Estimates, from a fitted model

Columns: ML-estimated bulk modulus K [GPa]; ML-estimated Youngs modulus [GPa]; ML-estimated Debye temperature [K]; ML-estimated heat of formation [eV per atom]
TmH3 (thulium trihydride) 91 137 426 -0.63
CsGaO2 69 78 292 -2.12
Sb0.74B3.26 144 327 752 -0.04
Mg4OI6 19.6 27.5 155 -1.50
In2W intermetallic 105 134 240 0.17
V11(CoO15)2 70 92 433 -2.24
Al6S 75 103 462 -0.25
zinc cadmium selenide (Zn0.9Cd0.1Se) 63 71 262 -0.85
hafnium silver telluride (HfAg2Te3) 36.7 43.4 147 -0.53
TiGeO4 215 262 675 -2.60
calcium zinc oxide (Ca2ZnO3) 114 160 523 -2.78
NdMnAsO0.98F0.02 74 96 287 -2.06
YBa2NbB4O12 73 94 397 -3.09
barium manganese hydride (BaMnH9) 27.2 47.2 346 -0.18
Sc0.14Co0.86BiO3 96 111 310 -1.44
Sm3Bi2S3I9 21.2 27.3 134 -1.21